A machine-learned model estimated all of the following values to approximate the stated functional; they are not calculations or measurements. Some random noise has been added.

Estimated HSE06 predicts the binding energy for an interstitial F atom and the As-on-O substitution side by side in bixbyite Sc2O3 (remark: all defects neutral) to be 1.67 eV.
System: vanadium occupying one Ti site and the Cl interstitial side by side in tetragonal SrTiO3; functional: estimated HSE06; pair binding energy (energy of the isolated neutral defects minus that of the neutral pair): 3.05 eV.
The estimated HSE06 prediction for the binding energy (neutral pair relative to its separate neutral parts, positive if bound) of a single F atom replacing P paired with Se substituting for P at nearest-neighbour distance in GaP (F-43m) is 0.38 eV.
In estimated HSE06, the pair binding strength (energy by which the neutral pair lies below its separate neutral constituents) associated with a defect pair in zinc-blende InP with the Cd-on-In substitution next to the S interstitial is 0.5 eV.
The value we adopt for the estimated HSE06 neutral-pair binding energy of the nearest-neighbour pair of the Li_i defect and Bi substituting for As in zinc-blende AlAs is 0.51 eV.
Within estimated HSE06, the neutral-state binding energy for an extra Cl atom between lattice sites with the O_i defect as its nearest neighbour in rock-salt MgO comes to 0.68 eV.
The predicted pairwise binding energy for Cu2O containing an interstitial Pt atom and one La atom in place of a host Cu atom as nearest neighbours (remark: all defects neutral), using estimated HSE06, is 1.55 eV.
For the pairwise binding energy of zircon, ZrSiO4 containing Se occupying one O site and Ba occupying one Zr site as nearest neighbours (remark: all defects neutral), estimated HSE06 yields about 1.9 eV.
For P occupying one Te site next to an interstitial Cl atom in CdTe (F-43m), estimated HSE06 gives the pair binding energy (neutral charge states, negative if unbound) as 0.84 eV.
Estimated pair binding energy (energy of the isolated neutral defects minus that of the neutral pair) for the nearest-neighbour configuration of an extra Ni atom between lattice sites and the H interstitial in cuprite Cu2O (estimated HSE06): 1.83 eV.
Turning to the vanadium interstitial next to Zr substituting for Ga in GaN, the estimated HSE06 neutral complex binding energy amounts to about 1.0 eV.
The estimated HSE06 data give the neutral complex binding energy for a pair of adjacent defects in Al2O3 (R-3c) comprising one Al atom in an interstitial position and one S atom in place of a host O atom as about 0.0 eV.
If estimated HSE06 is used for an interstitial N atom next to the Zn_i defect in SiC (P63mc) (remark: all defects neutral), the resulting binding energy is 3.1 eV.
Our estimated HSE06 estimate of the complex binding energy (sum of the two neutral formation energies minus that of the neutral pair) for one S atom in place of a host O atom next to a single Bi atom replacing O in MgO is 0.1 eV.
The pairing energy (isolated neutral defects minus neutral pair, positive if bound) for As at a site normally held by N and the B_Si substitutional defect side by side in β-Si3N4, according to estimated HSE06, is about 1.5 eV.
Q: What is the estimated HSE06 binding energy (drop in energy from two distant neutral defects to one neutral pair) for rutile TiO2 containing one Nb atom in an interstitial position and the C_O substitutional defect as nearest neighbours? A: 3.7 eV.
